Neural-network predictions for materials that may not exist (not simulated directly):

ML-r²SCAN run on V3CdO7 (space group Pbca) finished: V/N = 12.3 Å³/atom
ML-r²SCAN run on Cu8In4Ga (space group Pmm2) finished: V/N = 15.4 Å³/atom